Surrogate-model predictions

ML-predicted r²SCAN+rVV10 predicts that Pb(001) on ReB2(10−10) (rhenium diboride structure) (remark: this method has passed no lab check, and failed one on pairs that react) has an interfacial work of separation of 2.09 J m⁻².

ML-predicted r²SCAN+rVV10 gives a hexagonal YbSi2 (11-20)/cubic AgBr (100) stack (remark: this method failed a lab check: work of separation) an interfacial work of separation of 1.05 J m⁻².

ML-predicted r²SCAN+rVV10 gives P42/mnm SnO2(100) on P-3m1 AgScSe2(10-12) an interfacial work of separation of 1 J m⁻².

ML-predicted r²SCAN+rVV10 gives a cubic Na (110)/tetragonal TaO2 (110) stack an interfacial work of separation of 1.05 J m⁻².

ML-predicted r²SCAN+rVV10 gives a cubic ZrIr3 (100)/tetragonal W2B (001) stack an interfacial work of separation of 7.31 J m⁻².

ML-predicted r²SCAN+rVV10 gives a cubic Na (100)/cubic Fe3O4 (111) stack an interfacial work of separation of 1.6 J m⁻².

ML-predicted r²SCAN+rVV10 predicts that Pm-3m NbRh3(111) on R-3c NdAlO3(0001) (remark: this method failed a lab check: work of separation) has an interfacial work of separation of 1.66 J m⁻².

ML-predicted r²SCAN+rVV10 gives a tetragonal Sn (100)/orthorhombic Cu2ZnSiS4 (110) stack (remark: this method failed a lab check: work of separation) an interfacial work of separation of 0.44 J m⁻².

ML-predicted r²SCAN+rVV10 gives an orthorhombic ZrPtGe (100)/orthorhombic CuSbS2 (001) stack (remark: this method failed a lab check: work of separation) an interfacial work of separation of 3.16 J m⁻².

ML-predicted r²SCAN+rVV10 predicts that a cubic Nb3Sn (100)/cubic CsPbBr3 (100) stack (remark: this method failed a lab check: work of separation) has an interfacial work of separation of 1.39 J m⁻².

ML-predicted r²SCAN+rVV10 predicts that a cubic Cu (100)/tetragonal LaOF (100) stack (remark: this method failed a lab check: work of separation) has an interfacial work of separation of 0.75 J m⁻².

ML-predicted r²SCAN+rVV10 predicts that an orthorhombic RuAs2 (001)/cubic GaN (111)B stack has an interfacial work of separation of 2.75 J m⁻².

ML-predicted r²SCAN+rVV10 gives a tetragonal Cu2HgGeS4 (110)/tetragonal CuGaS2 (110) stack an interfacial work of separation of 0.98 J m⁻².

ML-predicted r²SCAN+rVV10 gives a cubic Ag (100)/hexagonal NbSi2 (0001) stack an interfacial work of separation of 2.29 J m⁻².

ML-predicted r²SCAN+rVV10 predicts that a tetragonal SrGa4 (101)/cubic Rh (110) stack has an interfacial work of separation of 3.83 J m⁻².

ML-predicted r²SCAN+rVV10 gives a cubic NbC (100)/cubic KBr (100) stack (remark: this method failed a lab check: work of separation) an interfacial work of separation of 0.43 J m⁻².